Surrogate-model predictions

Crystal & Symmetry & Case & Functional & Result \\
\hline
CdTe & F-43m & interstitial Ta atom, q = +1, zinc-blende & ML-r2SCAN & hopping barrier for long-range diffusion 1.09 eV \\
MgO & Fm-3m & Fe on the Mg site paired with a Mg vacancy in the 0 charge state, rock-salt & surrogate r2SCAN & long-range migration barrier 2.48 eV \\
GaN & P63mc & Re on Ga moving with a neighbouring V_Ga [-4], wurtzite & ML-predicted r2SCAN & activation energy for migration 2.34 eV \\
Pt & Fm-3m & Nb_Pt bound to a nearest-neighbour Pt vacancy, fcc & ML-r2SCAN & hopping barrier for long-range diffusion 1.38 eV \\
AlN & - & interstitial Mn atom in the +3 charge state, wurtzite & ML-HSE06 & migration barrier 2.2 eV \\
SiC & P63mc & Co migration by the vacancy mechanism, 4H, on Si's site, paired with a vacancy of Si, charge +2 & ML-predicted HSE06 & activation energy for migration 5.18 eV \\
HfSiO4 & - & Ge(i) in the +2 charge state, zircon-type & surrogate r2SCAN & activation energy for migration 0.71 eV \\
In2O3 & Ia-3 & mobile interstitial Nb carrying total charge +1, bixbyite & ML-r2SCAN & long-range migration barrier 1.65 eV \\
zinc-blende ZnTe & - & Mn interstitial [0] & ML-r2SCAN & migration enthalpy 0.48 eV \\
LaAlO3 & R-3c & migration of interstitial Zr, rhombohedral, charge +2 & surrogate r2SCAN & migration barrier 1.85 eV \\
Ir & - & vacancy-assisted P on Ir sites (with V_Ir), fcc & surrogate r2SCAN & rate-limiting migration barrier 1.59 eV \\
TiSi2 & Fddd & vacancy-mediated gold diffusion, C54, on Ti's site, paired with a vacancy of Ti & estimated r2SCAN & migration barrier 4.67 eV \\
bixbyite Y2O3 & - & Pd interstitial with charge +1 & ML-estimated r2SCAN & rate-limiting migration barrier 0.91 eV \\
LiTaO3 & R3c & +1 state of N atom at an interstitial site, rhombohedral & ML-predicted r2SCAN & rate-limiting migration barrier 1.27 eV \\
NiSi & - & substitutional Fe on the Ni sublattice diffusing with a Ni vacancy, orthorhombic & ML-predicted r2SCAN & diffusion barrier 2.58 eV \\
Si2N2O & Cmc21 & +2 state of Se on the N site paired with a N vacancy, orthorhombic & estimated HSE06 & migration enthalpy 4.61 eV \\